At the ML-DFT-r2SCAN level, SmRhSb in Pnma shows an electron-phonon resistivity at 300 K of 58 μΩ cm.

At the ML-r2SCAN+rVV10 level, glassy Sn$_{21.9}$Ga$_{12.2}$Zn$_{1.8}$O$_{64}$ (remark: a learned potential made the glass) shows a formation energy per atom of -1.81 eV/atom.

At the ML-DFT-r2SCAN level, CaGe deposited on InP(001) shows a specific interfacial energy of -0.31 J/m2.

According to ML-DFT-HSE06, LaC in C2/m has an estimated band gap of 0.00 eV.

According to ML-r2SCAN on a learned potential's paths, Pd migration by the vacancy mechanism in NiPd3 in P4/mmm (path: the easiest) has a diffusion energy barrier of 0.83 eV.

At the ML-r2SCAN+rVV10 level, Rb$_{3}$Li$_{2}$Br$_{5}$ in C2/m shows an effective mass (holes) of 3.4 mₑ.

At the ML-DFT-r2SCAN level, the (11-1) surface of Ag2ScLaTe4 in P2/m shows an ionisation energy of 5.02 eV.

At the ML-r2SCAN+rVV10 level, AlZn2BiSe5 in C2 shows an estimated band gap of 1.57 eV.

At the ML-DFT-r2SCAN level, a dilute Os dopant in zirconium in P6$_{3}$/mmc shows an E$_{sol}$ relative to the pure solute element of 0.48 eV.

According to ML-r2SCAN+rVV10, Rb$_{2}$PtBr$_{3}$Cl in Amm2 has a CBM effective mass of 0.79 mₑ.

At the ML-r2SCAN+U level, MnZrO$_{3}$(10-10) surface in P6$_{3}$cm shows a γ$_{surf}$ of 1.12 J/m2.

According to ML-RPBE, Sr$_{2}$LaO$_{3}$(312) surface in I4/mmm has a RPBE-calculated oxygen adsorption energy ΔE_O* of -1.37 eV.

At the ML-DFT-r2SCAN level, Na$_{2}$ThNi$_{4}$Si$_{2}$As$_{2}$ in P4/nmm shows a bulk modulus of 65 GPa.

According to ML-HSE06+SOC, the interface of Ge with GaAs$_{1-x}$Sb$_{x}$ (x = 0.3125) on InP(001) (remark: this method failed a lab check) has a valence band discontinuity ΔE$_{v}$ (positive if higher in Ge) of 0.35 eV.

According to ML-r2SCAN+rVV10, InGaAs$_{2}$(112) (P-4m2) [zincblende (110)] with a RbI(100) (Fm-3m) overlayer (remark: this method failed a lab check) has a W$_{sep}$ of 0.22 J/m2.

At the ML-DFT-r2SCAN level, Fe$_{5}$Si$_{3}$ deposited on Ge(111) shows a specific interfacial energy of 1.64 J/m2.

At the ML-r2SCAN+rVV10 with HSE06 band edges level, substitutional sulfur on the fluorine site in Te$_{2}$O$_{3}$F$_{2}$ in P-1 (in the growth that favours it most) (remark: further charges may be stable) shows a formation energy with the Fermi level at midgap of 1.90 eV.

At the ML-DFT-r2SCAN level, Ti$_{11}$NbGaN$_{8}$ in Amm2 shows a bulk modulus of 230 GPa.

According to ML-DFT-r2SCAN, Zn$_{3}$MoN$_{4}$ in Cmcm has an optical permittivity ε$_{opt}$ of 7.29.

At the ML-DFT-r2SCAN level, Pb$_{3}$Zr/a-Al$_{2}$O$_{3}$ (remark: a learned potential made the glass; this method failed a lab check) shows an eWF of 4.05 eV.

At the ML-r2SCAN+rVV10 with HSE06 band edges level, a CaCN$_{2}$(01-12) (R-3m)/InP(110) (F-43m) junction shows a valence band discontinuity ΔE$_{v}$ (positive if higher in CaCN$_{2}$) of -1.32 eV.

At the ML-DFT-r2SCAN level, PdCu$_{6}$Ag in P4/mmm shows an electron-phonon resistivity at 300 K of 2.62 μΩ cm.

At the ML-DFT-r2SCAN level, YAuAl$_{4}$ in Pmma shows a ħω_p of 3.61 eV.

At the ML-DFT-HSE06 level, barite-type barium selenate(001) surface (from the bulk band edges) shows an ionisation energy of 8.70 eV.

At the ML-r2SCAN+rVV10 level, amorphous Sb31In5Se64 (remark: a learned potential made the glass) shows a density of 5.21 g/cm^3.

At the ML-DFT-r2SCAN level, Mn$_{2}$CrI$_{4}$Br$_{2}$ in C2/m shows a heat of formation of -0.86 eV/atom.

According to ML-DFT-HSE06, glassy Si$_{22.4}$Y$_{9.3}$Ta$_{2.8}$O$_{65.6}$ (remark: a learned potential made the glass) has an estimated band gap including tail states of 5.53 eV.

At the ML-DFT-HSE06 level, CdN in R-3m shows an estimated band gap of 0.15 eV.

According to ML-r2SCAN+rVV10, AcCuSe$_{2}$ in P2$_{1}$/c (remark: without LO-TO splitting) has a highest optical phonon frequency at Γ of 193 cm^-1.

At the ML-DFT-r2SCAN level, crystalline Ag$_{3}$NbC$_{4}$/a-Al$_{2}$O$_{3}$, with 2 O/nm² at the interface (remark: a learned potential made the glass) shows a work of separation W$_{sep}$ without relaxation of 2.00 J/m2.

According to ML-RPBE, Ag$_{2}$ZnIn$_{7}$(114) surface in I4/mmm has a RPBE-calculated hydrogen adsorption energy ΔE_H* of 0.45 eV.

According to ML-HSE06+SOC, the interface of In$_{x}$Al$_{1-x}$Sb (x = 0.0625) with In$_{0.4375}$Al$_{0.5625}$As$_{0.625}$Sb$_{0.375}$ on InAs$_{0.375}$P$_{0.625}$(001) (remark: this method failed a lab check) has a valence band discontinuity ΔE$_{v}$ (positive if higher in In$_{0.0625}$Al$_{0.9375}$Sb) of 0.30 eV.